# Surrogate-model predictions (not simulated directly)

ZrTiGa2Cu2Al2 in P-4m2 by ML-r²SCAN -> elastic constant (C66) 65.2 GPa
MgAu2F8 in P21/c, O on F's site, in the growth that favours it most by ML-r²SCAN with HSE06 band edges (remark: further charges may be stable) -> formation energy with Fermi level at valence band top (charge +2) 1.72 eV
In2Ni9Zn in P4/mmm, no. 123 by ML-r²SCAN -> absorption of a small sphere in water (700 to 1350 nm) 3.48 μm²/μm³
CoSi4Ta in F-43m, no. 216 by ML-r²SCAN -> states at Fermi level with spin-orbit coupling 0.306 per eV per atom